Estimates, from a fitted model

# ML-estimated band gap [eV]; ML-estimated formation energy [eV/atom]; ML-estimated static dielectric constant ε(0)
PbSe0.99O0.01 0.24, -0.50, 255
Sr2SiS4 3.87, -1.84, 11.1
YbV2FeO8 2.55, -2.60, 13.6
AgCa2SbSe4 1.45, -1.17, 30.4
B6SbPbBrO11 3.69, -2.22, 9.4
In1.5Ga0.5HgO4 2.38, -1.59, 11.9
CsPb0.81Sn0.19I3 1.52, -1.06, 25.2
Li2Cr2O7 2.26, -1.90, 7.5